Compound & Symmetry & Case & Functional & Remark & Result \\
\hline
Fe2AuSi & I4/mmm & - & ML-r²SCAN & without LO-TO splitting & top zone-centre optical mode 302 cm^-1 \\
NdV$_3$Cl$_4$O$_4$ & P6$_3$/m, No. 176 & - & ML-r²SCAN+U & 4f levels left out & estimated E$_g$ 1.4 eV \\
BaSi$_7$N$_{10}$ & Pc, No. 7 & nitrogen self-interstitial (N$_\text{i}$), defect formation energy minimized over growth conditions & ML-r²SCAN with HSE06 band edges & further charges may be stable & defect formation energy at mid-gap 4.4 eV \\
BiZrAsSe & P4/nmm, No. 129 & (001) facet & ML-r²SCAN & - & surface energy σ 0.2 J/m² \\
InSb$_2$S$_4$Cl & C2/m, No. 12 & sulfur-on-chlorine antisite defect (SCl), defect formation energy minimized over growth conditions & ML-r²SCAN+rVV10 with HSE06 band edges & further charges may be stable & defect formation energy at mid-gap 0.1 eV \\
LiGaO$_2$ (010) covered by K (110) & - & - & ML-r²SCAN+rVV10 & this method failed a lab check & interfacial work of separation 0.8 J/m² \\
BaSi$_3$Ni$_6$PPd & P1, No. 1 & (001) facet & ML-r²SCAN & - & surface energy σ 0.9 J/m² \\
In$_{0.8125}$Al$_{0.1875}$As/AlAs$_{0.125}$P$_{0.875}$, strained to Zn$_{0.625}$Cd$_{0.375}$Se (001) & - & - & ML-HSE06 + spin-orbit coupling & this method failed a lab check & CBO (AlAs$_{0.125}$P$_{0.875}$ − In$_{0.8125}$Al$_{0.1875}$As) 0.2 eV \\